Surrogate-model predictions

According to estimated r2SCAN+rVV10, I4/mmm La2BiO2(101) on Pnnm Pd2B(010) has an ideal work of separation of 1.7 J m-2.

According to estimated r2SCAN+rVV10, tetragonal YSi<sub>2</sub> (103) on top of hexagonal Be (0001) has an ideal work of separation of 1.7 J m-2.

At the estimated r2SCAN+rVV10 level, Ir(111) on Nb2O5(100) (B-type pentoxide structure) (remark: this method failed a lab check: a work of adhesion's change between two substrates) shows an ideal work of separation of 1.3 J m-2.

According to estimated r2SCAN+rVV10, Y (0001) bonded to SiO<sub>2</sub> (110) (rutile type) (remark: this method failed a lab check: a work of adhesion's change between two substrates) has an ideal work of separation of 2.1 J m-2.

According to estimated r2SCAN+rVV10, NaCl-type InTe (100) on top of cubic spinel ZnAl<sub>2</sub>S<sub>4</sub> (100) (remark: this method failed a lab check: work of separation) has an ideal work of separation of 0.3 J m-2.

At the estimated r2SCAN+rVV10 level, tetragonal NbPd<sub>3</sub> (001) on top of orthorhombic Ba<sub>5</sub>Sb<sub>4</sub> (100) (remark: this method failed a lab check: work of separation) shows an ideal work of separation of 2.3 J m-2.

At the estimated r2SCAN+rVV10 level, Pt (111) bonded to rock salt-structured CaO (110) (remark: this method failed a lab check: a work of adhesion's change between two substrates) shows an ideal work of separation of 1.9 J m-2.

According to estimated r2SCAN+rVV10, Pm-3m ScPd3(110) on Pm-3m SmRh(110) has an ideal work of separation of 3.1 J m-2.